{"formula": "Nb46Ni23B31 metallic glass", "xc": "ML-r²SCAN", "remark": "a learned potential made the glass", "mean coordination": 11.6}
{"formula": "a-Ag27Si22Se51", "xc": "ML-r2SCAN+rVV10", "remark": "a learned potential made the glass", "mean coordination": 4.0}